Approximate values: calculated results with some random noise added.

Note on S substituting for Ge in the amorphous layer at the Ti0.50(Si,Ge)0.50/Si0.5Ge0.5 interface (site 3, coordinated by 4 Ti and 3 Si, wide sample 3): segregation energy with respect to a bulk site with approximate r²SCAN (VASP, unrelaxed) is -1.47 eV.
For sample 14 of the contact of amorphous Ti0.50Si0.50 on silicon with Si replaced by Ga at plane 2, site 1 (4 Si neighbours), the segregation energy with respect to a bulk site at the approximate HSE06 + spin-orbit coupling level of theory is about -1.08 eV.
With the approximate r²SCAN (VASP, relaxed) functional, the segregation energy with respect to a bulk site for sample 2 of the contact of amorphous Ti0.33Si0.67 on silicon with Si replaced by As at plane 2, site 1 (4 Si neighbours) works out to about -1.28 eV.
Modelling In substituting for Ge in plane 3 at the interface of amorphous Ti0.33(Si,Ge)0.67 on Si0.5Ge0.5 (site 4, with 1 Ti, 1 Ge and 3 Si neighbors, sample 4) with approximate r²SCAN (VASP, relaxed, cells: 2, spin orbit: False), one finds that the segregation energy with respect to a bulk site is about -0.5 eV.
Estimated segregation energy with respect to a bulk site for Si0.5Ge0.5 contacted by amorphous Ti0.50(Si,Ge)0.50 (wide sample 10) with the Si atom at site 1 of plane 3 (first neighbours: 1 Ge, 3 Si) replaced by P (approximate r²SCAN (VASP, unrelaxed, cells: 2, k points: 2)): about -0.83 eV.
Note that the approximate HSE06 + spin-orbit coupling segregation energy with respect to a bulk site for Ga substituting for Ge on the film side of the interface between Ge and amorphous Ti0.50Ge0.50 (sample 1, site 11, coordinated by 8 Ti and 1 Ge) is 0.15 eV.
The segregation energy with respect to a bulk site obtained with approximate r²SCAN (VASP, relaxed) for B substituting for Ge in the amorphous Ti0.50(Si,Ge)0.50 contact film on Si0.5Ge0.5 (site 5 with 2 Ti, 2 Ge and 2 Si neighbors, wide sample 9) is about 0.0 eV.
Turning to B for Si in plane 2 (site 2, with 1 Ti and 4 Si as neighbours) at a contact of amorphous Ti0.50Si0.50 on Si, sample 26, the approximate r²SCAN (VASP, unrelaxed, k points: 4) segregation energy with respect to a bulk site amounts to about -0.78 eV.
The approximate r²SCAN (Ansatz, unrelaxed) result for the segregation energy with respect to a bulk site of B for Si in plane 3 (site 1, with 4 Si as neighbours) at a contact of amorphous Ti0.50Si0.50 on Si, sample 16 is about -0.6 eV.
Checked the approximate HSE06 + spin-orbit coupling segregation energy with respect to a bulk site for As substituting for Si on the film side of the interface between Si and amorphous Ni0.50Si0.50 (sample 3, site 1, coordinated by 1 Ni and 3 Si) and got -0.65 eV.
Our approximate r²SCAN (Ansatz, unrelaxed) estimate of the segregation energy with respect to a bulk site for B for Si in plane 5 (site 8, with 4 Si as neighbours) at a contact of amorphous Ti0.50Si0.50 on Si, wide sample 1 is about -0.74 eV.
Approximate HSE06 + spin-orbit coupling puts the segregation energy with respect to a bulk site for Ga substituting for Si on the film side of the interface between Si and amorphous Ti0.50Si0.50 (sample 15, site 10, coordinated by 6 Ti and 2 Si) at about -0.86 eV.
If approximate r²SCAN (VASP, unrelaxed) is used for As_Ge at the a-Ti0.50Ge0.50/Ge contact (sample 1, plane 1, site 3, neighbours: 2 Ti, 3 Ge), the resulting segregation energy with respect to a bulk site is about -0.6 eV.
In approximate HSE06 (VASP, unrelaxed, k points: 2), the segregation energy with respect to a bulk site associated with B_Si at the a-Co0.50Si0.50/Si contact (sample 4, plane 1, site 3, neighbours: 3 Co, 2 Si) is about -0.9 eV.
The approximate r²SCAN (VASP, unrelaxed) value of the segregation energy with respect to a bulk site for As for Ge in the film (site 17, with 5 Ti, 1 Ge and 3 Si as neighbours) at a contact of amorphous Ti0.50(Si,Ge)0.50 on Si0.5Ge0.5, wide sample 3 is about -1.24 eV.
We consider sample 1 of the contact of amorphous Ti0.50Ge0.50 on germanium with Ge replaced by P at plane 2, site 2 (4 Ge neighbours), for which the approximate HSE06 (Ansatz, unrelaxed) segregation energy with respect to a bulk site is about -0.2 eV.
If you need the segregation energy with respect to a bulk site for Se for Si in plane 3 (site 2, with 1 Ge and 3 Si as neighbours) at a contact of amorphous Ti0.33(Si,Ge)0.67 on Si0.5Ge0.5, sample 4, approximate r²SCAN (Ansatz, on VASP's structure) gives -0.91 eV.
In the approximate r²SCAN (VASP, relaxed) description of Si0.5Ge0.5 contacted by amorphous Ti0.50(Si,Ge)0.50 (wide sample 1) with the Si atom at site 1 of plane 2 (first neighbours: 3 Ge, 1 Si) replaced by As, the segregation energy with respect to a bulk site is -0.92 eV.
